Neither calculated nor measured, every value below is a machine-learned model's estimate of what the named method would find. Some random noise has been added.

The ML-predicted r²SCAN+rVV10 data give the relaxed work of separation (cost per unit area of detaching the film, with the impurity on the more favourable face) for a film of W(110) on LaAlO<sub>3</sub>(10-14) with 9.9 atoms/nm² of Al at the interface (remark: this method failed a lab check: a work of adhesion's change between two substrates) as about 2.2 J m-2.
According to ML-predicted r²SCAN, the work of separation (relaxed, with the impurity staying on whichever surface gives the lower energy) for the Os(0001)-on-β-gallia-type Ga<sub>2</sub>O<sub>3</sub>(100) interface carrying a sheet density of 1.4e15 B atoms per cm² (remark: not checked against measurements) equals about 0.9 J m-2.
Next is the Tl(0001)/Si<sub>2</sub>N<sub>2</sub>O(110) stack with 1.30 ML of S between the layers (remark: this method failed its lab check), where ML-predicted r²SCAN+rVV10 puts the relaxed work of adhesion at 0.9 J m-2.
We consider a film of Co(0001) on Al-terminated V<sub>2</sub>AlC(0001) with an amount of H equivalent to 2/3 ML at the interface (remark: this method has passed no lab check, and failed one on pairs that react), for which the ML-predicted r²SCAN+rVV10 relaxed interfacial work of separation is 2.5 J m-2.
According to ML-predicted r²SCAN, the relaxed work of separation (cost per unit area of detaching the film, with the impurity on the more favourable face) for Li(110) on HfC(110) with an amount of Cl equivalent to 0.86 ML trapped beneath the film (remark: not checked against measurements) equals 2.28 J m-2.
The ML-predicted r²SCAN+rVV10 number for the relaxed separation energy per unit area of an overlayer of Au(001) on β-gallia-type Ga<sub>2</sub>O<sub>3</sub>(010) with 4.4e14 F atoms per square centimetre at the buried interface (remark: this method failed a lab check: a work of adhesion's change between two substrates) is 1.8 J m-2.
According to ML-predicted r²SCAN, the work of separation after relaxation for the Al(111)-on-Zr-terminated ZrB<sub>2</sub>(0001) interface carrying N at a dose of 1.3e15 cm^-2 (remark: not checked against measurements) equals 3.0 J m-2.
Q: What is the ML-predicted r²SCAN interfacial work of separation for a layer of Mo(110) on a substrate of V-terminated V<sub>3</sub>Si(001) with an amount of F equivalent to 1 ML sandwiched between them (remark: not checked against measurements)? A: 0.76 J m-2.
Here the relaxed work of separation (impurity left on the energetically preferred surface) for Al-terminated V<sub>2</sub>AlC(0001) coated with In(101), with S at an areal density of 7.7 nm^-2 at the boundary (remark: this method has passed no lab check, and failed one on pairs that react) is given by ML-predicted r²SCAN+rVV10 as 0.9 J m-2.
Entry for the Ni(111)/N-terminated Ta<sub>2</sub>N(11-21) junction incorporating 1.3e15 atoms/cm² of N (remark: not checked against measurements): ML-predicted r²SCAN relaxed work of separation = 2.2 J m-2.
Method: ML-predicted r²SCAN+rVV10; property: work of adhesion (energy per area to part the interface into relaxed surfaces, leaving the impurity where the energy is lower); structure: AgMg(110) on Mg-terminated MgB<sub>2</sub>(0001) with H at a dose of 2.2e14 cm^-2 between them (remark: this method has passed no lab check, and failed one on pairs that react); value: 1.92 J m-2.
With exchange and correlation described by ML-predicted r²SCAN+rVV10, the interfacial work of separation for the Fe(110)/O-terminated PdCoO<sub>2</sub>(0001) stack with 2.9 Cl atoms per square nanometre between the layers (remark: this method has passed no lab check, and failed one on pairs that react) is 1.5 J m-2.
Here the work of separation (relaxed separated slabs minus the joined interface, per unit area, with the impurity on its preferred side) for Ni(001) deposited over O at an areal density of 7.5 nm^-2 on Ta-terminated ε-TaN-type TaN(0001) (remark: not checked against measurements) is given by ML-predicted r²SCAN as 2.3 J m-2.
Applied to Na(110) bonded to Si-terminated CoSi(111) with 1.3e15 atoms/cm² of C in between (remark: not checked against measurements), ML-predicted r²SCAN gives the relaxed separation work as about 1.34 J m-2.
In the case of W(110) on Sr-terminated SrVO<sub>3</sub>(001) with 4.6e14 atoms/cm² of N trapped beneath the film (remark: this method has passed no lab check, and failed one on pairs that react), the relaxed interfacial work of separation from ML-predicted r²SCAN+rVV10 is 1.1 J m-2.
Note that the ML-predicted r²SCAN relaxed work of separation (impurity left on the energetically preferred surface) for a layer of Na(110) on a substrate of TaB(111) with B at an areal density of 5.7 nm^-2 sandwiched between them (remark: not checked against measurements) is about 1.41 J m-2.
Evaluating the interfacial work of separation (both surfaces relaxed, impurity retained by the one that binds it more strongly) for the interface between Au(001) and TiSi(110) containing an amount of B equivalent to 0.62 ML (remark: this method has passed no lab check, and failed one on pairs that react) with ML-predicted r²SCAN+rVV10 gives 2.28 J m-2.
In ML-predicted r²SCAN+rVV10, the relaxed interfacial work of separation associated with Mo<sub>2</sub>N(100) covered first with 3.0 F atoms per square nanometre and then with In(101) (remark: this method has passed no lab check, and failed one on pairs that react) is 1.77 J m-2.
